Predictions of a model fitted to DFT for materials that may not exist:

ML-HSE06 + SOC predicts that a Ga0.1875Al0.8125P/aluminum phosphide heterostructure, pseudomorphic on AlAs0.9375Sb0.0625(110) (remark: this method failed a lab check) has a conduction band offset ΔEc (positive if lower in Al0.8125Ga0.1875P) of -0.1 eV.